Within ML-RPBE, a PdFe3Ni4(001) slab (P4/mmm) is found to have a RPBE adsorption energy of N of -0.19 eV.

Within ML-RPBE, a GeAs4Se8(100) slab (F-43m) is found to have a RPBE-calculated adsorption energy E_ads for CO of -0.03 eV.

Within an ML model of the study of adsorption in HSE06 (starting from r2SCAN's structures), an YBa31O31N(110) slab (P4mm) is found to have an OH adsorption energy (HSE06) of -0.18 eV.

Within an ML model of the study of adsorption in HSE06+D4 (starting from r2SCAN's structures), a NbAg(11-24) slab (P63/mmc) is found to have a H adsorption energy (HSE06+D4) of -0.87 eV.

a TiSc5N6(111) slab (C2/m) was studied in an ML model of the study of adsorption in HSE06+D4 (starting from r2SCAN+rVV10's structures), where its S adsorption energy (HSE06+D4) equals -1.82 eV.

Within ML-r²SCAN, a fcc Sc(111) slab is found to have a r2SCAN-calculated adsorption energy E_ads for CO of -3.66 eV.

Within ML-r²SCAN, a Ga2HgY3(103) slab (Immm) is found to have a r2SCAN-calculated adsorption energy E_ads for NH3 of -1.08 eV.

a Th3Pd5-type Er3Si5(11-20) slab was studied in ML-r²SCAN, where its r²SCAN adsorption energy of N equals -1.44 eV.

Within ML-r²SCAN, a Ho2SSe(010) slab (Pmmn) is found to have a r2SCAN-calculated adsorption energy E_ads for NH3 of -1.01 eV.

Within an ML model of the study of adsorption in HSE06+D4 (starting from r2SCAN's structures), the (114) surface of Sc2SiS (I41/amd) is found to have an O adsorption energy (HSE06+D4) of -1.22 eV.

Within an ML model of the study of adsorption in HSE06 (starting from r2SCAN+rVV10's structures), a HgAgV4Sc2(01-12) slab (R-3m) is found to have a HSE06 ΔE_ads(H) of -1.06 eV.

a CdMg3Te4(331) slab (P-43m) was studied in an ML model of the study of adsorption in HSE06+D4 (starting from r2SCAN's structures), where its O adsorption energy (HSE06+D4) equals 0.73 eV.

Within an ML model of the study of adsorption in HSE06 (starting from r2SCAN's structures), a Be3Rh13Ge2(0001) slab (P-6m2) is found to have a HSE06 ΔE_ads(H) of -0.73 eV.

Within ML-RPBE, a WOSb7Cl5(210) slab (Pcca) is found to have a RPBE adsorption energy of H of 0.20 eV.

Within an ML model of the study of adsorption in HSE06+D4 (starting from r2SCAN's structures), a TiGe9Pb4O27(101) slab (Immm) is found to have an O adsorption energy (HSE06+D4) of 3.16 eV.

The (11-20) surface of Au5Re3 (R3m) was studied in ML-r²SCAN, where its r²SCAN adsorption energy of F equals -0.65 eV.

Within an ML model of the study of adsorption in HSE06+D4 (starting from r2SCAN's structures), an IrY3Si3(110) slab (C2/m) is found to have a ΔE_ads(CO) at the HSE06-D4 level of -2.31 eV.

an Ag13V6Ta3O29(121) slab (Ibam) was studied in an ML model of the study of adsorption in HSE06 (starting from r2SCAN's structures), where its HSE06 ΔE_ads(H) equals -0.77 eV.

Within an ML model of the study of adsorption in HSE06 (starting from r2SCAN's structures), an AlPrSO6(10-12) slab (P-31c) is found to have a HSE06 ΔE_ads(H) of 0.22 eV.

The (112) surface of TiSbAl2 (I4/mmm) was studied in ML-RPBE, where its RPBE adsorption energy of C equals 2.39 eV.

Within ML-r²SCAN, a TlScN2(10-14) slab (R-3m) is found to have a r2SCAN-calculated adsorption energy E_ads for H2O of -0.73 eV.

Within ML-r²SCAN, a Zn8Co3(10-1) slab (C2/c) is found to have a r²SCAN adsorption energy of F of -1.04 eV.

Within ML-RPBE, the (123) surface of MnCo5V6 (Immm) is found to have a RPBE adsorption energy of Cl of -1.86 eV.

a RhYLi4O5(130) slab (C2) was studied in an ML model of the study of adsorption in HSE06+D4 (starting from r2SCAN's structures), where its H adsorption energy (HSE06+D4) equals -1.00 eV.

Within ML-RPBE, the (010) surface of Cu2ZnCs2S5 (Cm) is found to have a RPBE-calculated adsorption energy E_ads for CO of -0.30 eV.

Within ML-RPBE, a Cd4MgTh(10-11) slab (P6/mmm) is found to have a RPBE adsorption energy of C of 2.56 eV.

Within an ML model of the study of adsorption in HSE06 (starting from r2SCAN's structures), the (001) surface of Si5Sn5OsPt3 (P4mm) is found to have a HSE06 ΔE_ads(N) of 0.59 eV.

Within an ML model of the study of adsorption in HSE06 (starting from r2SCAN's structures), the (001) surface of NaN8 (Fddd) is found to have a HSE06 ΔE_ads(O) of 2.61 eV.

Within ML-r²SCAN, an AlN(110) slab (F-43m) is found to have a r²SCAN adsorption energy of H of 0.27 eV.

Within ML-RPBE, a NbTa4C5(101) slab (I4/m) is found to have a RPBE adsorption energy of O of -0.97 eV.

The (110) surface of BaCu2Ge2 (I4/mmm) was studied in ML-RPBE, where its RPBE adsorption energy of N equals 0.47 eV.

Within an ML model of the study of adsorption in HSE06 (starting from r2SCAN's structures), a Bi4Ag3La3(110) slab (I-43d) is found to have a HSE06 ΔE_ads(H) of -0.18 eV.